Estimated by a model fitted to DFT

* β-Ga2O3, extra Li atom between lattice sites adjacent to a single Cu interstitial: ML-HSE06 neutral binding energy 0.93 eV
* diamond, Ga on the C sublattice immediately neighbouring an extra N atom between lattice sites: ML-HSE06 binding energy (positive if they attract) (Fermi level at the valence band's top) 2.02 eV
* monoclinic HfO2, nearest-neighbor pair of In at a Hf site and C substituting for Hf: ML-HSE06 binding energy (positive if they attract) (C_Hf(+2) + In_Hf(0) → C_Hf–In_Hf(+2)) 1.05 eV
* Hf0.5Zr0.5O2 in hafnia's polar orthorhombic form, with Hf and Zr in alternate (001) planes, Ta occupying one Zr site paired with the Zr_i defect at nearest-neighbour distance: estimated HSE06 complex binding energy, Ta_Zr(0) + Zr_i(-1) → Ta_Zr–Zr_i(-1) 1.22 eV